Provenance: each value below was estimated by a machine-learned model emulating the named method, and none was calculated or measured. Some random noise has been added.

Checked the surrogate hybrid DFT (HSE06) binding energy (positive if they attract) (between neutral defects) for the complex formed by N replacing As and the Nb interstitial in cubic boron arsenide and got 2.5 eV.
If surrogate DFT (r2SCAN) is used for the Pt_i defect at the Ni3Ge/Si(110) interface (remark: an idealized interface), the resulting interface segregation energy is -1.8 eV.
The interface segregation energy for the NbPt2/Si(110) heterointerface hosting a single Sc interstitial (remark: an idealized interface), according to surrogate DFT (r2SCAN), is -2.9 eV.
The relaxed interfacial work of separation that surrogate DFT (r2SCAN) assigns to Re(0001)/AlN(11-20) with 10.0 S atoms per square nanometre between film and substrate (remark: not checked against measurements) is about 0.1 J m-2.
The surrogate hybrid DFT (HSE06) data give the association energy for neutral pair from neutral constituents (positive means attraction) for F on O's site next to S on O's site in alpha-SnO (P4/nmm) as 0.31 eV.
Surrogate hybrid DFT (HSE06) association energy (neutral pair from neutral constituents, energy cost of separating the pair) for Mn at an interstitial site complexed with a Zn dopant on a Ge site (Mnᵢ–Zn_Ge) in quartz-type GeO₂: 6.5 eV.
The surrogate r2SCAN+rVV10 value of the relaxed adhesion energy (work per area to split the interface, minimized over which surface keeps the impurity) for the TiN(001)/Ta-terminated Ta2AlC(0001) junction incorporating O at 0.59 monolayer coverage (remark: this method has passed no lab check, and failed one on pairs that react) is 1.2 J m-2.
